Rough figures, taken from calculations and perturbed at random.

Within approximate HSE06 with spin–orbit coupling, the conduction-band offset (AlAs₀.₆₂₅Sb₀.₃₇₅ minus GaAs₀.₆₈₇₅Sb₀.₃₁₂₅) for GaAs0.6875Sb0.3125/AlAs0.625Sb0.375 on AlAs0.625Sb0.375(110) comes to 0.36 eV.
Estimated energy of segregation per defect for a 2-fold supercell of the molybdenum Σ3(112) grain boundary containing an open-site vacancy (approximate LDA (VASP, on a learned potential's structure, mesh ang: 40)): about -0.56 eV.
Based on approximate DFT-r2SCAN, the E_rel (lowest found at r = 3.92 Å, q = +1, zero at the nearest pair) for a nearest-neighbor F_O–Sn_Hf pair in monoclinic HfO₂ is estimated at about -0.1 eV.
For the Gibbs energy of GB segregation for a solid solution of molybdenum in cobalt at a temperature of 400 K, the approximate DFT-r2SCAN value is -0.48 eV.
